compound & space group & theory & hole mass [m₀] \\
\hline
GaNiZnO4 & C2/c & ML-r²SCAN+U+rVV10 & 1.83 \\